Task: estimate the ML-r²SCAN+rVV10 result for PdGeS3 in C2/m.
Answer: mean electron mass 0.52 electron masses

Q: What does ML-r²SCAN+rVV10 give for BSiON glass (26 at.% B, 12.8 at.% Si, 54.5 at.% O and 6.7 at.% N) (remark: a learned potential made the glass)?
A: The formation energy is -2.46 eV/atom.

Q: What does ML-r²SCAN with HSE06 band edges give for the Mg2La/Ge(111) contact (remark: this method failed a lab check)?
A: The electron barrier is 0.45 eV.

Q: What does ML-r2SCAN meta-GGA give for the (100) surface plane of SiGe in P21/m?
A: The surface energy is 1.11 J/m².

Q: What does ML-r2SCAN meta-GGA give for amorphous Sb18Ge31Se43Pb8 (remark: a learned potential made the glass)?
A: The static dielectric constant is 26.5.

Q: What does ML-r²SCAN+rVV10 give for Fm-3m ZrO2(110) on P42/mnm ZnF2(101) (remark: this method failed a lab check)?
A: The work of separation is 1.45 J/m².

Task: estimate the ML-r²SCAN+rVV10 result for the (10-11) surface plane of ZnHg2Te3 in P31c (from the bulk band edges).
Answer: ionization potential 5.12 eV

Task: estimate the ML-r2SCAN meta-GGA result for amorphous SiO2/HfO2 with an oxide layer of In (remark: a learned potential made the glass; this method failed a lab check; the HfO2 is largely crystalline).
Answer: threshold shift -0.168 V